Values estimated by a neural network for materials that may not exist (not first-principles results)

ML-HSE06 + SOC run on In0.9375Ga0.0625As/In0.25Ga0.75As0.6875Sb0.3125 on GaAs(001) (remark: this method failed a lab check) finished: conduction band lineup (second layer measured from the first layer) = 0.50 eV
ML-DFT (r2SCAN) run on Zr2MgIn5 in Pbam finished: predicted bandgap energy = 0.00 eV
ML-r2SCAN with HSE06 band edges run on NbB/CdS(0001) stack (remark: this method failed a lab check) finished: electron Schottky barrier = -0.10 eV
ML-hybrid DFT (HSE06) run on AgBiS2 in C2/c, (101) surface, from the bulk band edges finished: ionization energy = 5.29 eV
ML-hybrid DFT (HSE06) run on CsMnO2 in I4_1/a, No. 88 finished: high-frequency dielectric constant ε∞ = 3.47
ML-HSE06 + SOC run on In0.3125Al0.125Ga0.5625N/Mg0.375Zn0.625O on Cd0.25Zn0.75O(0001) (remark: this method failed a lab check) finished: conduction band lineup (second layer measured from the first layer) = 0.76 eV
ML-r2SCAN+rVV10 run on antimony sulfide in Pnma, No. 62, (011) surface plane finished: ionization energy = 5.84 eV
ML-HSE06 + SOC run on junction between InAlN (In content 25%) and AlGaN (Al content 75%) grown on AlN(0001) (remark: this method failed a lab check) finished: valence band lineup (first layer measured from the second layer) = 0.53 eV
ML-DFT (r2SCAN) run on B4CdSr5 in C2/m, No. 12 finished: bulk modulus B = 26.2 GPa
ML-r2SCAN+rVV10 run on niobium lanthanum oxide glass (La/(Nb+La) = 0.17) (remark: a learned potential made the glass) finished: ΔEf = -3.02 eV/atom
ML-RPBE run on N6Ta3V in C2/m, No. 12, (010) surface plane finished: ΔE_N (RPBE) = 0.97 eV
ML-r2SCAN+rVV10 run on CuLiO2 in Cmcm, No. 63 finished: formation enthalpy = -1.24 eV/atom
ML-DFT (r2SCAN) run on Cr3Ge2Te4 in Cm, No. 8 finished: formation enthalpy = -0.18 eV/atom
ML-RPBE run on Mn2Pt2Sn in P4/mbm, No. 127, (201) surface plane finished: ΔE_C (RPBE) = 3.00 eV
ML-r2SCAN+rVV10 run on ZrSeTe homobilayer (remark: this method failed a lab check) finished: W_sep = 0.300 J m-2
ML-DFT (r2SCAN) run on As2O7Si2 in P-1, No. 2, (110) surface plane finished: ionization energy = 7.17 eV
ML-r2SCAN+U+rVV10 run on Br4Fe2I4Sn in P2_1/m, No. 11 finished: predicted bandgap energy = 1.49 eV
ML-r2SCAN+rVV10 with HSE06 band edges run on Fm-3m CoSi2(111) on P63mc BeO(10-10) (remark: this method failed a lab check) finished: electron Schottky barrier = 4.92 eV
an ML model of a dielectric-dependent hybrid + SOC run on junction between CaZrO3 and Ba0.5Sr0.5GeO3 grown on PrScO3(001) (remark: this method failed a lab check) finished: conduction band lineup (second layer measured from the first layer) = -3.81 eV
ML-r2SCAN and r2SCAN+rVV10 run on Be2Te3Zn in P3m1, No. 156 finished: static dielectric constant = 8.8
ML-DFT (r2SCAN) run on largely disordered AlZn/SiO2 (remark: a learned potential made the glass) finished: ideal work of separation with unrelaxed surfaces = 0.73 J m-2
ML-hybrid DFT (HSE06) run on Ga2O8Si2Sr in C2/c, No. 15, Fe-on-Sr substitution (remark: further charges may be stable) finished: (0/-1) acceptor level above the valence band = 4.58 eV
ML-DFT (r2SCAN) run on scandium yttrium aluminum oxide glass (Sc0.89Y0.08Al0.03O1.5) (remark: a learned potential made the glass) finished: predicted Eg (with band tails) = 3.97 eV
ML-r2SCAN with HSE06 band edges run on ordered Hf0.5Ti0.5O2 in P-4m2, No. 115, O vacancy defect, defect formation energy minimized over growth conditions (remark: further charges may be stable) finished: formation energy for EF in the middle of the band gap = -1.57 eV
ML-DFT (r2SCAN) run on AgBNaPt3 in P6/mmm, No. 191, (21-31) surface plane finished: work function Φ = 4.47 eV
ML-r2SCAN+rVV10 run on Ga–Sb–Te glass (13 at.% Ga, 27 at.% Sb and 60 at.% Te) (remark: a learned potential made the glass) finished: elastic modulus (E) = 22.1 GPa
ML-r2SCAN and r2SCAN+rVV10 run on Rb2Se4Te in C2/m, No. 12 finished: static dielectric constant = 13.4
ML-DFT (r2SCAN) run on AlCl7Se in Pc, No. 7, (010) surface plane finished: specific surface energy = 0.04 J m-2
ML-r2SCAN and r2SCAN+rVV10 run on Ge7K6Mg3Te18 in I-42m, No. 121 finished: high-frequency dielectric constant ε∞ = 7.16
ML-r2SCAN+rVV10 run on K5O2 in C2/m, No. 12 finished: predicted bandgap energy = 0.00 eV
ML-r2SCAN with HSE06's shift run on amorphous P8Te87Se5 (remark: a learned potential made the glass; this method failed a lab check) finished: predicted Tauc gap = 0.47 eV
ML-r2SCAN+rVV10 run on O15W4Y2 in P2_1/c, No. 14 finished: predicted bandgap energy = 4.47 eV